Surrogate-model predictions

diamond (C), sodium–germanium complex (Na_i–Ge_C)
functional: estimated DFT-HSE06
E_b (neutral defects, positive means attraction): -0.12 eV

monoclinic HfO2, iron–vacancy complex (Fe_i–V_O)
functional: ML-estimated DFT-HSE06
E_b ((V_O-Fe_i)²⁺ formed from V_O⁺ + Fe_i⁺, positive means attraction): 1 eV

θ-Al2O3 (#12), vacancy–scandium complex (VO–ScAl)
functional: estimated DFT-HSE06
E_b ((Sc_Al-V_O)⁰ formed from Sc_Al⁰ + V_O⁰, positive means attraction): 0.33 eV

alpha-quartz GeO2 (#152), silicon–boron complex (SiGe–BGe)
functional: ML-predicted DFT-HSE06
E_b ((B_Ge-Si_Ge)⁻ formed from B_Ge⁻ + Si_Ge⁰, positive means attraction): -0.13 eV

h-BN (P63/mmc), K on B's site next to Lu on B's site
functional: surrogate DFT-HSE06
E_b ((K_B-Lu_B)³⁺ formed from K_B²⁺ + Lu_B⁺, positive means attraction): 1.25 eV

diamond cubic Si (Fd-3m), Se on Si's site next to interstitial Li
functional: estimated DFT-HSE06
E_b ((Se_Si-Li_i)⁺ formed from Se_Si⁰ + Li_i⁺, positive means attraction): 0.49 eV

ordered Hf0.5Zr0.5O2 (#7), scandium–antimony complex (ScHf–SbZr), ordered alloy
functional: ML-estimated DFT-HSE06
E_b ((Sb_Zr-Sc_Hf)³⁻ formed from Sb_Zr²⁻ + Sc_Hf⁻, positive means attraction): -0.15 eV

zinc-blende GaAs (#216), vacancy–yttrium complex (VGa–YGa)
functional: ML-predicted DFT-HSE06
E_b (neutral defects, positive means attraction): 0.38 eV

wurtzite ZnO (#186), nitrogen–lithium complex (N_i–Li_i)
functional: ML-predicted DFT-HSE06
E_b (neutral defects, positive means attraction): 1.88 eV

CuAu-I ordered In0.5Ga0.5As (#115), yttrium–rhenium complex (YIn–ReIn), ordered alloy
functional: ML-predicted DFT-HSE06
E_b (neutral defects, positive means attraction): 0.08 eV

zinc-blende ZnSe, lanthanum–aluminum complex (LaZn–AlZn)
functional: ML-predicted DFT-HSE06
E_b (E_F = E_v + E_g/2, positive means attraction): -0.23 eV

zinc-blende InP (F-43m), Mo on In's site next to interstitial N
functional: surrogate DFT-HSE06
E_b (neutral defects, positive means attraction): 1.32 eV

ZrSiO4 (I41/amd), Cu on Zr's site next to Y on Zr's site
functional: surrogate DFT-HSE06
E_b (neutral defects, positive means attraction): 0.7 eV

4H-SiC, palladium–beryllium complex (PdSi–BeSi)
functional: ML-predicted DFT-HSE06
E_b ((Be_Si-Pd_Si)⁺ formed from Be_Si⁰ + Pd_Si⁺, positive means attraction): 0.7 eV

zinc-blende Si0.5Ge0.5, oxygen–arsenic complex (OSi–AsSi), ordered alloy
functional: ML-predicted DFT-HSE06
E_b (p-type limit, E_F = E_v, positive means attraction): -0.24 eV

bixbyite In2O3 (Ia-3), Mo on In's site next to interstitial H
functional: ML-estimated DFT-HSE06
E_b ((Mo_In-H_i)⁴⁺ formed from Mo_In³⁺ + H_i⁺, positive means attraction): -0.93 eV

α-quartz SiO2 (#154), phosphorus–gallium complex (PSi–GaO)
functional: ML-DFT-HSE06
E_b ((Ga_O-P_Si)⁰ formed from Ga_O⁻ + P_Si⁺, positive means attraction): 2.78 eV

wurtzite AlN (P63mc), Zn on Al's site next to Zr on Al's site
functional: ML-predicted DFT-HSE06
E_b ((Zn_Al-Zr_Al)⁻ formed from Zn_Al⁻ + Zr_Al⁰, positive means attraction): 0.18 eV

wurtzite GaN, zirconium–sulfur complex (ZrGa–SN)
functional: ML-predicted DFT-HSE06
E_b (p-type limit, E_F = E_v, positive means attraction): -0.73 eV

rhombohedral LaAlO3 (R-3c), N on O's site next to Ti on Al's site
functional: ML-predicted DFT-HSE06
E_b ((N_O-Ti_Al)⁻ formed from N_O⁻ + Ti_Al⁰, positive means attraction): 0.11 eV

β-Ga2O3, copper–iron complex (Cu_i–Fe_Ga)
functional: surrogate DFT-HSE06
E_b (neutral defects, positive means attraction): 1.22 eV

monoclinic ZrO2 (P21/c), Re on Zr's site next to interstitial Mn
functional: ML-predicted DFT-HSE06
E_b (E_F = E_v + E_g/2, positive means attraction): 0.18 eV

tetragonal SnO, chlorine–silicon complex (Cl_i–Si_O)
functional: surrogate DFT-HSE06
E_b ((Si_O-Cl_i)⁵⁺ formed from Si_O⁴⁺ + Cl_i⁺, positive means attraction): 0.88 eV

zinc-blende CdTe (#216), oxygen–beryllium complex (OTe–BeCd)
functional: ML-estimated DFT-HSE06
E_b (n-type limit, E_F = E_c, positive means attraction): -0.05 eV